Estimates, from a fitted model

# ML-estimated elastic constant C12 [GPa]; ML-estimated thermal conductivity [W/(m K)]
Ti$_2$Lu$_2$S$_7$ | 39, 1.1
Co$_3$Al (space group Pm$\bar{3}$m) | 150, 42
TaGe$_2$W$_2$C | 180, 18
W$_{0.9}$Mo$_{0.1}$ | 200, 120
K$_2$SeI$_6$ | 12, 0.50
Te$_{0.9}$Zr$_{0.1}$ | 12, 2.0
Pb$_2$Li$_3$ | 22, 20
MgNi7Se8 | 60, 5.5